glassy (Al2O3)0.29(HfO2)0.465(TiO2)0.142(SiO2)0.103
functional: ML-DFT-r2SCAN
remark: a learned potential made the glass
ε(0): 13

glassy Sr0.59Zr0.34Sc0.07ON0.25
functional: ML-DFT-r2SCAN
remark: a learned potential made the glass
ε(0): 16

amorphous B50Ga50 oxynitride with 72% N
functional: ML-DFT-r2SCAN
remark: a learned potential made the glass
ε(0): 9

glassy Si0.92Mg0.08O0.524N0.931
functional: ML-DFT-r2SCAN
remark: a learned potential made the glass
ε(0): 7.5

glassy (WO3)0.41(ZnO)0.35(SiO2)0.12(MgO)0.12
functional: ML-DFT-r2SCAN
remark: a learned potential made the glass
ε(0): 10

glassy Si0.59B0.41O0.061N1.156
functional: ML-DFT-r2SCAN
remark: a learned potential made the glass
ε(0): 8

glassy Ti33Te4Se63 (at.%)
functional: ML-DFT-r2SCAN
remark: a learned potential made the glass
ε(0): 23

a-Sn<sub>0.58</sub>La<sub>0.42</sub>O<sub>x</sub>N<sub>y</sub> (N/(N+O) = 0.6)
functional: ML-DFT-r2SCAN
remark: a learned potential made the glass
ε(0): 23